{"formula": "bilayer MgCl2", "xc": "ML-r2SCAN+rVV10", "remark": "this method failed a lab check", "work of separation [J/m²]": 0.168}
{"formula": "bilayer NiS", "xc": "ML-r2SCAN+rVV10", "remark": "this method failed a lab check", "work of separation [J/m²]": 0.454}